# ML estimates for materials that may not exist

Task: estimate the ML-r²SCAN+rVV10 result for Rb<sub>4</sub>LiBr<sub>5</sub> (space group R-3m).
Answer: formation energy -1.9 eV per atom

Q: What does ML-hybrid DFT (HSE06) give for C2H7GdO8S (space group P-1)?
A: The predicted band gap is 7.0 eV.

Task: estimate the ML-r²SCAN+rVV10 with HSE06 band edges result for ScB<sub>2</sub>(11-20) on top of Ba<sub>2</sub>ZnN<sub>2</sub>(001) (remark: this method failed a lab check).
Answer: electron barrier 0.1 eV

Q: What does ML-hybrid DFT (HSE06) give for a Ga-site vacancy in GaTiSbO<sub>6</sub> (space group P2<sub>1</sub>/c) (remark: further charges may be stable)?
A: The transition level above valence band (+1/0) is 1.2 eV.

Q: What does ML-r²SCAN+rVV10 give for a-IGZO (In:Ga:Zn = 72:24:4) (remark: a learned potential made the glass)?
A: The Young's modulus is 110 GPa.

Task: estimate the ML-r²SCAN+rVV10 result for amorphous germanium-antimony-tellurium (19 at.% Ge, 12 at.% Sb and 69 at.% Te) (remark: a learned potential made the glass).
Answer: Young's modulus 21 GPa

Q: What does ML-hybrid DFT (HSE06) give for Ca3Mg2As2Te2 (space group R-3m)?
A: The predicted band gap is 2.1 eV.

Q: What does ML-DFT (r2SCAN) give for the (10-10) surface of SnTe2 (space group P-3m1)?
A: The work function is 5.1 eV.

Task: estimate the ML-r²SCAN+D3 result for amorphous arsenic-tellurium-selenium (34 at.% As, 55 at.% Te and 11 at.% Se) (remark: a learned potential made the glass).
Answer: predicted gap without tail states 1.0 eV

Q: What does ML-DFT (r2SCAN) give for a neutral Ca-site vacancy in Ca<sub>3</sub>RhIn<sub>5</sub> (space group P-62m) (Ca-rich)?
A: The formation energy is 2.5 eV.

Q: What does ML-r²SCAN with HSE06 band edges give for substitutional I on the Te site in In<sub>6</sub>TeO<sub>12</sub> (space group R-3) (remark: further charges may be stable)?
A: The transition level above valence band (0/-1) is 3.1 eV.

Q: What does ML-r²SCAN+rVV10 with HSE06 band edges give for the Ca<sub>5</sub>P<sub>3</sub>O<sub>12</sub>F(0001)/Si(100) interface?
A: The valence offset (film less substrate) is -3.9 eV.